ML estimates (not simulated directly).

[ML-r2SCAN] AlGaAs₂(001)/CoSi₂ interface: areal energy density of the interface = 1.61 J/m²
[ML-r²SCAN with HSE06 band edges] HfSi on AlN(0001) (remark: this method failed a lab check): n-type SBH = 2.54 eV
[ML-r²SCANh] RaSr2TeO6 [R-3] (remark: without LO-TO splitting): highest Γ-point phonon frequency = 714 cm-1
[ML-r2SCAN] B₆Co₂₁In₂ [Fm3̄m, #225]: plasma energy ħω_p = 2.73 eV